Surrogate-model predictions for known or invented materials

BaSm5Al3Ge9ON20 (P1) by ML-HSE06 (remark: 4f levels left out) => estimated VBM–CBM gap 3.94 eV
CuAu(101) on a barium sulfate (100) (baryte structure) substrate by ML-r²SCAN+rVV10 with HSE06 band edges => barrier height ΦBn 3.63 eV
HfZr3N2 (R-3m) by ML-r²SCAN => electrical resistivity at 300 K 47 uOhm cm
a-(GeO2)0.73(HfO2)0.27 by ML-r²SCAN+rVV10 (remark: a learned potential made the glass) => mass density 5.18 g/cm^3
Cs3KAl14Zn4P18 (P4/nmm, no. 129) by ML-r²SCAN+rVV10 => CBM effective mass 0.40 m0
Ce2H4Se (R-3m, no. 166) by ML-r²SCAN => ε_inf 6.97
junction between Ga0.25In0.75As and AlAs0.3125P0.625Sb0.0625 on GaAs(001) by ML-HSE06 + spin-orbit coupling (remark: this method failed a lab check) => conduction band offset of AlAs0.3125P0.625Sb0.0625 with respect to In0.75Ga0.25As 0.41 eV
a-Ge34Te20Se46 by ML-r²SCAN+rVV10 (remark: a learned potential made the glass) => E-modulus 19.1 GPa
DyFe2B2 (I4/mmm, no. 139) by ML-r²SCAN => electrical resistivity at 300 K 23.9 uOhm cm
La3Ag (P-6m2, no. 187) by ML-r²SCAN => electrical resistivity at 300 K 115 uOhm cm
WC2 (I41/a, no. 88) by ML-HSE06 => estimated VBM–CBM gap 0.00 eV
ZrVSi/zinc oxide (000-1) metal-semiconductor junction by ML-r²SCAN => areal energy density of the interface -2.84 J/m^2
Cd2TiSi2O8 (P4bm, no. 100), potassium at the cadmium position, in the growth limit that most favours this defect by ML-r²SCAN with HSE06 band edges (remark: further charges may be stable) => formation energy ΔEf with the Fermi level at the center of the bandgap 1.16 eV
Ag3Fe(CN)6 (silver ferricyanide) (P-31m, no. 162) by ML-r²SCAN => total (electronic + ionic) dielectric constant 5.24
IrTi2 (Cmcm, no. 63), neutral iridium vacancy, Ir-rich by ML-r²SCAN => defect formation energy 3.75 eV
TcIn32Sb7P24 (P1, no. 1), (2 1 1)-oriented surface by ML-r²SCAN+rVV10 => surface formation energy 0.71 J/m^2